These calculated values have been blurred a little, so none is exact

Within approximate hybrid DFT (HSE06), a fluorine substitutional on carbon paired with a scandium substitutional on silicon in 4H-SiC is found to have a binding energy (positive if they attract) (between neutral defects) of 3.94 eV.